Machine-learning estimates for possibly hypothetical materials (not simulated directly).

At the ML-hybrid DFT (HSE06) level, the Mg$_2$Cd$_3$Te$_5$(1110) surface (I-4m2) (from the bulk band edges) shows an ionization potential of 6.0 eV. According to ML-r2SCAN+rVV10, the RbAgSn$_2$I$_6$(001) surface (P-42m) (from the bulk band edges) has an ionization potential of 5.0 eV. At the ML-hybrid DFT (HSE06) level, the CaOBr$_2$(001) surface (Cm) (from the bulk band edges) shows an ionization potential of 7.5 eV. At the ML-r2SCAN+rVV10 level, the Hg$_2$CdS$_3$(110) surface (Cmc2$_1$) (from the bulk band edges) shows an ionization potential of 5.9 eV. At the ML-hybrid DFT (HSE06) level, the CrNiF$_6$(010) surface (P-1) (from the bulk band edges) shows an ionization potential of 10.3 eV. At the ML-hybrid DFT (HSE06) level, the (010) surface of TbInF4 (Cm) (from the bulk band edges) (remark: 4f levels left out) shows an ionization potential of 5.3 eV. According to ML-hybrid DFT (HSE06), the K$_2$Li(NH$_2$)$_3$(101) surface (P4$_2$/m) (from the bulk band edges) has an ionization potential of 4.2 eV. At the ML-r2SCAN+rVV10 level, the CdAlBS$_4$(110) surface (I-4) (from the bulk band edges) shows an ionization potential of 6.9 eV. At the ML-hybrid DFT (HSE06) level, the (100) facet of Na$_2$UO$_2$(ScO$_3$) (Cmcm) (from the bulk band edges) shows an ionization potential of 4.0 eV. According to ML-DFT (r2SCAN), the (001) facet of briartite (Cu$_2$FeGeS$_4$) (from the bulk band edges) has an ionization potential of 4.9 eV. According to ML-hybrid DFT (HSE06), the Na$_4$SrU$_3$O$_{12}$(321) surface (Im-3m) (from the bulk band edges) has an ionization potential of 6.2 eV. At the ML-hybrid DFT (HSE06) level, the Tl$_3$AsS$_4$(010) surface (Pnma) (from the bulk band edges) shows an ionization potential of 5.4 eV. At the ML-r2SCAN+U level, the TaMn$_5$V$_2$Cr$_2$O$_{17}$(10-10) surface (P-62m) (from the bulk band edges) shows an ionization potential of 5.7 eV. At the ML-hybrid DFT (HSE06) level, the MgBeZrO$_4$(011) surface (Fddd) (from the bulk band edges) shows an ionization potential of 6.9 eV. At the ML-hybrid DFT (HSE06) level, the Li$_2$SnO$_3$(13-3) surface (C2/c) (from the bulk band edges) shows an ionization potential of 7.4 eV. At the ML-r2SCAN+U level, the (111) face of Ra2CoWO6 (Fm-3m, no. 225) (from the bulk band edges) shows an ionization potential of 4.2 eV.